compound & symmetry & system & functional & ionisation energy [eV] \\
\hline
NiCaSi2O6(010) slab & P21/c & - & ML-r2SCAN & 6.41 \\
KIn2S3(100) slab & P21/m & - & ML-r²SCAN+rVV10 & 4.54 \\
FeAl(AsO4)2(10-1) slab & C2/m & - & ML-r²SCAN+U & 8.14 \\
BaBr2 & Pnnm & (100) surface & ML-r2SCAN & 7.08 \\
MgSc2S4(010) slab & Cmc21 & - & ML-r2SCAN & 6.39 \\
TaCu2SbS4 & P21/m & (001) surface & ML-r²SCAN+D4 & 5.13 \\
Rb5IO6(100) slab & C2/m & - & ML-r²SCAN+rVV10 & 2.61 \\
YAlTiO5(110) slab & Pbam & - & ML-r²SCAN+rVV10 & 6.52 \\
Li9I10(111) slab & P2/c & - & ML-r²SCAN+rVV10 & 5.95 \\
Ca5MgSe6 & C2/m & (010) surface & ML-r²SCAN+rVV10 & 4.92 \\
BaWO3(SeO3) & P21/c & (112) surface & ML-r2SCAN & 6.98 \\
MgZrF6 & Fm-3m & (111) surface & ML-r2SCAN & 10.14 \\